Machine-learning estimates, not calculations

The (Y_Ga–Sn_Ga) defect complex in gallium(III) nitride was studied in ML-HSE06, where its pair binding energy ((Sn_Ga–Y_Ga)• formed from Sn_Ga• + Y_Ga×, > 0 is attractive) equals -0.03 eV.